Zr3RhRu4 (Pmmm)
functional: ML-DFT (r2SCAN)
Poisson ratio: 0.308

BaMg₂Zn₂Co₂ (R3̄m, No. 166)
functional: ML-DFT (r2SCAN)
Poisson ratio: 0.270